Surrogate-model predictions

When ThN (100) (Fm$\bar{3}$m) grown on Ta$_3$S$_2$ (010) (Aem2) is calculated with ML-estimated r2SCAN+rVV10, the work of separation is 1.53 J/m².

We ran ML-estimated r2SCAN+rVV10 on Hf$_5$Si$_3$ (10$\bar{1}$1) (P6$_3$/mcm) grown on Li$_2$S (110) (Fm$\bar{3}$m) (remark: this method failed a lab check: work of separation) and found that its work of separation is 1.18 J/m².

When PdCoO$_2$ (01$\bar{1}$2) (R$\bar{3}$m) grown on YbPd (110) (Pm$\bar{3}$m) is calculated with ML-estimated r2SCAN+rVV10, the work of separation is 2.52 J/m².

When I-42m Cu2ZnSiTe4(110) on Fd-3m C(110) is calculated with ML-estimated r2SCAN+rVV10, the work of separation is 1.1 J/m².

When PbTiO$_3$ (100) (Pm$\bar{3}$m) grown on SiS$_2$ (110) (Ibam) is calculated with ML-estimated r2SCAN+rVV10, the work of separation is 0.37 J/m².

We ran ML-estimated r2SCAN+rVV10 on V$_2$AlC (0001) (P6$_3$/mmc) grown on CaPdF$_6$ (11$\bar{2}$0) (R$\bar{3}$) (remark: this method failed a lab check: work of separation) and found that its work of separation is 4.4 J/m².

When LaPd$_3$ (110) (Pm$\bar{3}$m) grown on Ti$_5$Se$_4$ (110) (I4/m) is calculated with ML-estimated r2SCAN+rVV10, the work of separation is 1.8 J/m².

We ran ML-estimated r2SCAN+rVV10 on Pm-3m CsCl(110) on P4/nmm LaOF(100) and found that its work of separation is 0.88 J/m².

When P (010) (Cmce) grown on SrSnO$_3$ (001) (Pnma) is calculated with ML-estimated r2SCAN+rVV10, the work of separation is 0.63 J/m².

When Mo$_2$N (101) (I4$_1$/amd) grown on TiAl (110) (P4/mmm) is calculated with ML-estimated r2SCAN+rVV10, the work of separation is 4.1 J/m².

When ZnFe$_2$O$_4$ (100) (Fd$\bar{3}$m) grown on ZnTe (100) (F$\bar{4}$3m) is calculated with ML-estimated r2SCAN+rVV10, the work of separation is 1.66 J/m².

We ran ML-estimated r2SCAN+rVV10 on NdCd (110) (Pm$\bar{3}$m) grown on Rb$_2$PtS$_2$ (001) (Immm) (remark: this method failed a lab check: work of separation) and found that its work of separation is 0.49 J/m².

When R-3m Ti8C5(01-12) on I-4 ZnGa2Te4(001) is calculated with ML-estimated r2SCAN+rVV10 (remark: this method failed a lab check: work of separation), the work of separation is 1.95 J/m².

We ran ML-estimated r2SCAN+rVV10 on P4/nmm LaSF(001) on Pmc21 ScAlN2(010) [wurtzite (10-10)] and found that its work of separation is 1.05 J/m².

We ran ML-estimated r2SCAN+rVV10 on Ni$_3$Se$_2$ (10$\bar{1}$1) (R32) grown on MoO$_3$ (100) (Pnma) (remark: this method failed a lab check: work of separation) and found that its work of separation is 0.59 J/m².

We ran ML-estimated r2SCAN+rVV10 on P4/mmm TaRu(110) on Pmmn Cu3Al(100) and found that its work of separation is 4.1 J/m².

We ran ML-estimated r2SCAN+rVV10 on Pd (100) (Fm$\bar{3}$m) grown on Ge (111) (Fd$\bar{3}$m) (remark: this method failed a lab check: work of separation) and found that its work of separation is 3.25 J/m².

We ran ML-estimated r2SCAN+rVV10 on CuAlO$_2$ (10$\bar{1}$0) (P6$_3$/mmc) grown on AgCl (100) (Fm$\bar{3}$m) and found that its work of separation is 0.56 J/m².

We ran ML-estimated r2SCAN+rVV10 on C2/m TaSb2(20-1) on Pnnm CuSe2(010) and found that its work of separation is 0.8 J/m².

We ran ML-estimated r2SCAN+rVV10 on Tm$_2$O$_3$ (110) (Ia$\bar{3}$) grown on HfO$_2$ (100) (P4$_2$/nmc) and found that its work of separation is 3.03 J/m².

When I-42d CdSnP2(101) on R-3m RbTmO2(0001) is calculated with ML-estimated r2SCAN+rVV10, the work of separation is 0.37 J/m².

When ScPd$_3$ (111) (Pm$\bar{3}$m) grown on TaSi$_2$ (0001) (P6$_4$22) is calculated with ML-estimated r2SCAN+rVV10, the work of separation is 3.93 J/m².

We ran ML-estimated r2SCAN+rVV10 on Nb (110) (Im$\bar{3}$m) grown on HfTe$_5$ (021) (Cmcm) and found that its work of separation is 2.15 J/m².

We ran ML-estimated r2SCAN+rVV10 on Cu$_3$Au (100) (Pm$\bar{3}$m) grown on ZrRu (100) (Pm$\bar{3}$m) and found that its work of separation is 3.73 J/m².

We ran ML-estimated r2SCAN+rVV10 on MgPd (110) (Pm$\bar{3}$m) grown on YIr$_2$ (100) (Fd$\bar{3}$m) and found that its work of separation is 3.02 J/m².

We ran ML-estimated r2SCAN+rVV10 on PdCoO$_2$ (01$\bar{1}$2) (R$\bar{3}$m) grown on CuSe$_2$ (001) (Pnnm) and found that its work of separation is 1.3 J/m².

We ran ML-estimated r2SCAN+rVV10 on TiH$_2$ (101) (I4/mmm) grown on PbS (111) (Fm$\bar{3}$m) (remark: this method failed a lab check: work of separation) and found that its work of separation is 0.54 J/m².

We ran ML-estimated r2SCAN+rVV10 on Fm-3m NiSi2(111) on I4/mcm Hf2Si(101) and found that its work of separation is 3.25 J/m².

When Mg$_2$NF (101) (I4$_1$/amd) grown on Sr$_2$PdO$_3$ (001) (Immm) is calculated with ML-estimated r2SCAN+rVV10, the work of separation is 0.77 J/m².

When TiIr$_3$ (110) (Pm$\bar{3}$m) grown on Sc$_2$C (01$\bar{1}$1) (P$\bar{3}$m1) is calculated with ML-estimated r2SCAN+rVV10, the work of separation is 4.07 J/m².

We ran ML-estimated r2SCAN+rVV10 on MoO$_2$ (10$\bar{1}$) (P2$_1$/c) grown on Mg$_2$GeO$_4$ (111) (Fd$\bar{3}$m) (remark: this method failed a lab check: work of separation) and found that its work of separation is 3.39 J/m².

When F-43m GaSb(100) on P-4m2 InGaSb2(001) [zincblende (100)] is calculated with ML-estimated r2SCAN+rVV10, the work of separation is 1.76 J/m².